All results below come from a machine-learned surrogate that estimates what the named method would give; none is a calculation or measurement. Some random noise has been added.

Going by ML-predicted DFT-r2SCAN, the relaxed film-substrate work of separation for the Au(001)/monoclinic tungsten trioxide-structured WO3(001) boundary decorated with carbon at an areal density of 3.7 nm^-2 (remark: not checked against measurements) should be 0.4 J/m2.
Result for Ta(110) on TiAl-ended antiperovskite-structured Ti3AlN(001) with 3.0 atoms of silicon per square nanometre between them (remark: not checked against measurements), ML-predicted DFT-r2SCAN level, film-substrate work of separation (including relaxation, with the impurity remaining on the surface where it is more stable): 3.1 J/m2.
Our ML-predicted DFT-r2SCAN estimate of the work of separation (relaxed, with the impurity staying on whichever surface gives the lower energy) for bixbyite-structured Sc2O3(110) covered first with an amount of magnesium equivalent to 3/4 ML and then with Mo(110) (remark: not checked against measurements) is 1.3 J/m2.
At the ML-predicted DFT-r2SCAN level, the relaxed interfacial work of separation for a layer of Rh(001) on a substrate of orthorhombic perovskite-structured CaTiO3(100) with a sheet density of 1.2e15 oxygen atoms per cm² sandwiched between them (remark: not checked against measurements) is about 0.0 J/m2.
If ML-predicted r²SCAN+rVV10 is used for an interface holding hydrogen at a coverage of 0.87 ML between Ir(001) and zabuyelite-structured Li2CO3(001) (remark: this method failed a lab check: a work of adhesion's change between two substrates), the resulting relaxed adhesion energy (work per area to split the interface, minimized over which surface keeps the impurity) is 0.5 J/m2.
The ML-predicted DFT-r2SCAN prediction for the relaxed film-substrate work of separation of Al(001) in contact with TiO2(110) (rutile type) across an interface containing 11.5 atoms of carbon per square nanometre (remark: not checked against measurements) is 0.63 J/m2.
Based on ML-predicted r²SCAN+rVV10, the relaxed separation work for the Sr(111)/TaN-ended ε-Fe2N-structured Ta2N(-12-11) interface with 4.9 sulfur atoms per square nanometre (remark: this method has passed no lab check, and failed one on pairs that react) is estimated at 1.5 J/m2.
Q: What is the ML-predicted DFT-r2SCAN work of separation (relaxed, with the impurity staying on whichever surface gives the lower energy) for an interface holding 2.3 atoms/nm² of carbon between W(110) and rock salt-structured HfN(110) (remark: not checked against measurements)? A: about 3.6 J/m2.
